Machine-learning estimates, not calculations

We ran ML-r2SCAN+rVV10 on In(101) on B-ended ReB2(0001) (rhenium diboride structure) (remark: this method has passed no lab check, and failed one on pairs that react) and found that its ideal work of separation is 1.1 J m-2.
When a film of HoRh(100) [Pm-3m] on KMgF$_3$(110) [Pm-3m] is calculated with ML-r2SCAN+rVV10 (remark: this method failed a lab check: work of separation), the ideal work of separation is 0.9 J m-2.
We ran ML-r2SCAN+rVV10 on Ca(111) on TaSi2(0001) (C40 structure) (remark: this method has passed no lab check, and failed one on pairs that react) and found that its ideal work of separation is 2.4 J m-2.
We ran ML-r2SCAN+rVV10 on a film of Nb$_3$Au(100) [Pm-3n] on Ca$_4$As$_2$O(001) [I4/mmm] (remark: this method failed a lab check: work of separation) and found that its ideal work of separation is 1.6 J m-2.
When Pnma PtSi(100) on Pm-3m Pd3Sn(100) is calculated with ML-r2SCAN+rVV10, the ideal work of separation is 3.6 J m-2.
We ran ML-r2SCAN+rVV10 on a film of HfC(100) [Fm-3m] on V$_8$N(100) [P4$_2$/mnm] and found that its ideal work of separation is 4 J m-2.
We ran ML-r2SCAN+rVV10 on a film of SiC(110) [F-43m] on InSb(110) [F-43m] and found that its ideal work of separation is 1.2 J m-2.
We ran ML-r2SCAN+rVV10 on a film of NbPd$_3$(112) [I4/mmm] on PbTiO$_3$(100) [P4mm] (remark: this method failed a lab check: work of separation) and found that its ideal work of separation is 1.7 J m-2.
We ran ML-r2SCAN+rVV10 on Im-3m Nb(100) on P63/mmc Mg(0001) and found that its ideal work of separation is 2.3 J m-2.
When a film of PdSi(101) [Pnma] on Ir(110) [Fm-3m] is calculated with ML-r2SCAN+rVV10, the ideal work of separation is 4.4 J m-2.
When I41/amd Sn(110) on P4/mmm Ca3BN3(110) is calculated with ML-r2SCAN+rVV10 (remark: this method failed a lab check: work of separation), the ideal work of separation is 0.9 J m-2.
We ran ML-r2SCAN+rVV10 on a film of LaZn$_5$(11-21) [P6/mmm] on BeSiN$_2$(010) [Pna2$_1$] (remark: this method failed a lab check: work of separation) and found that its ideal work of separation is 2 J m-2.
When a film of Ta$_4$N$_5$(100) [I4/m] on RuGa$_2$(010) [Fddd] is calculated with ML-r2SCAN+rVV10 (remark: this method failed a lab check: work of separation), the ideal work of separation is 2.4 J m-2.
When a film of Ca(111) on orthorhombic perovskite-type LaScO$_3$(100) is calculated with ML-r2SCAN+rVV10 (remark: this method failed a lab check: a work of adhesion's change between two substrates), the ideal work of separation is 1.3 J m-2.
We ran ML-r2SCAN+rVV10 on P-3m1 Sb2Te(0001) on C2/c YNbO4(22-1) (remark: this method failed a lab check: work of separation) and found that its ideal work of separation is 0.4 J m-2.
When P4/mmm SrNb4O6(001) on P63/mmc Mo2GaC(10-12) is calculated with ML-r2SCAN+rVV10, the ideal work of separation is 1.7 J m-2.
We ran ML-r2SCAN+rVV10 on a film of Cu(001) on rock salt-type ZrC(001) (remark: this method has passed no lab check, and failed one on pairs that react) and found that its ideal work of separation is 2.5 J m-2.
We ran ML-r2SCAN+rVV10 on a film of Pt(100) [Fm-3m] on ErSb(100) [Fm-3m] and found that its ideal work of separation is 3.3 J m-2.
We ran ML-r2SCAN+rVV10 on a film of BaMoO$_3$(110) [Pm-3m] on In$_6$S$_7$(100) [P2$_1$/m] (remark: this method failed a lab check: work of separation) and found that its ideal work of separation is 1.3 J m-2.
When a film of AgInO$_2$(01-12) [R-3m] on KTaO$_3$(110) [Pm-3m] is calculated with ML-r2SCAN+rVV10, the ideal work of separation is 1.1 J m-2.
When a film of Nb$_4$O$_5$(201) [P4$_2$/nmc] on C(0001) [P6$_3$/mmc] is calculated with ML-r2SCAN+rVV10, the ideal work of separation is 0.3 J m-2.
We ran ML-r2SCAN+rVV10 on a film of V$_3$B$_4$(001) [Immm] on Sb$_2$Te(0001) [P-3m1] and found that its ideal work of separation is 2.2 J m-2.
When a film of Mo$_3$B$_2$(100) [P4/mbm] on W(110) [Im-3m] is calculated with ML-r2SCAN+rVV10, the ideal work of separation is 5.5 J m-2.
We ran ML-r2SCAN+rVV10 on a film of Co$_2$FeAl(100) [Fm-3m] on BiInO$_3$(010) [Pna2$_1$] (remark: this method failed a lab check: work of separation) and found that its ideal work of separation is 2 J m-2.